Estimates for ideal, clean interfaces

At the ML-r2SCAN+rVV10 level, R-3m PtTe(0001) on P63/mmc K3Bi(0001) (remark: this method failed a lab check: work of separation) shows a work of separation of 0.62 J/m².
At the ML-r2SCAN+rVV10 level, cubic Cr(100)/cubic HfB₁₂(110) shows a work of separation of 5.57 J/m².
According to ML-r2SCAN+rVV10, hexagonal Hf(10-11)/tetragonal BaTiO₃(100) (remark: this method failed a lab check: work of separation) has a work of separation of 3.02 J/m².
At the ML-r2SCAN+rVV10 level, cubic PtSn₂(111)/rhombohedral RbTbS₂(10-14) (remark: this method failed a lab check: work of separation) shows a work of separation of 0.54 J/m².